{"formula": "Ca4SiTe2", "sg": "Pnma", "case": "absolute temperature 300 K", "xc": "ML-DFT-r2SCAN", "τ_median of heat-conducting phonons [ps]": 9.6}
{"formula": "gallium nitride GaN5", "sg": "Pmc21", "case": "absolute temperature 300 K", "xc": "ML-DFT-r2SCAN", "τ_median of heat-conducting phonons [ps]": 2.21}
{"formula": "platinum zirconium palladium antimonide PtZrPd2Sb2", "sg": "I-42d", "case": "absolute temperature 300 K", "xc": "ML-DFT-r2SCAN", "τ_median of heat-conducting phonons [ps]": 27.2}
{"formula": "Cs5AlGaSi3As5", "sg": "P21", "case": "at 300 K", "xc": "ML-r2SCAN+rVV10", "τ_median of heat-conducting phonons [ps]": 8.4}